Estimates for ideal, clean interfaces

Crystal, Functional, Remark, Ideal work of separation (W_sep) [J/m2]
Hf(0001) [P63/mmc] on C(0001) [P63/mmc], estimated r2SCAN+rVV10, -, 1.42
Pm-3m TbZn(100) on I-42d CaGeN2(001), estimated r2SCAN+rVV10, this method failed a lab check: work of separation, 2.81